Approximate values from a learned model for materials that may not exist (not calculations).

Within ML-r2SCAN+rVV10, Sr3La2UAs6 (I-42m) is found to have a ΔHf of -1.44 eV per atom.